Surrogate-model predictions

- Pt (001) deposited on TiSi2 (010) (C49 structure): estimated r²SCAN+rVV10 (remark: this method has passed no lab check, and failed one on pairs that react) reversible work per unit area to separate the interface into two free surfaces 5.07 J/m^2
- Pm-3m SrMg(111) on Pnma TiB(101): estimated r²SCAN+rVV10 work per unit area to separate the interface into two free surfaces 2.34 J/m^2
- SrMg (110) on Zr3Te (110): estimated r²SCAN+rVV10 work per unit area to separate the interface into two free surfaces 1.95 J/m^2
- NbGa3 (001) on PbSe (100): estimated r²SCAN+rVV10 (remark: this method failed a lab check: work of separation) work per unit area to separate the interface into two free surfaces 1.26 J/m^2
- Pnnm CuSe2(101) on Fm-3m ZrN(100): estimated r²SCAN+rVV10 work per unit area to separate the interface into two free surfaces 1.95 J/m^2
- Pnma Cr3C2(101) on P63/mmc WSe2(0001): estimated r²SCAN+rVV10 (remark: this method failed a lab check: work of separation) work per unit area to separate the interface into two free surfaces 0.92 J/m^2
- Pd7Se4 (010) on Ni5Ge3 (110): estimated r²SCAN+rVV10 work per unit area to separate the interface into two free surfaces 2.8 J/m^2
- CoSi2 (111) on TiIr3 (111): estimated r²SCAN+rVV10 work per unit area to separate the interface into two free surfaces 4.37 J/m^2
- MnAs (10-10) on BaTe2 (101): estimated r²SCAN+rVV10 (remark: this method failed a lab check: work of separation) work per unit area to separate the interface into two free surfaces 1.05 J/m^2
- R-3m Al4C3(0001) on Ima2 Ba2In2O5(100): estimated r²SCAN+rVV10 work per unit area to separate the interface into two free surfaces 1.45 J/m^2
- Sr (001) deposited on Mo-terminated SrMoO3 (001) (cubic perovskite type): estimated r²SCAN+rVV10 (remark: this method has passed no lab check, and failed one on pairs that react) reversible work per unit area to separate the interface into two free surfaces 1.63 J/m^2
- P4/mmm TiAl(110) on Pm-3m TbMg(100): estimated r²SCAN+rVV10 work per unit area to separate the interface into two free surfaces 2.43 J/m^2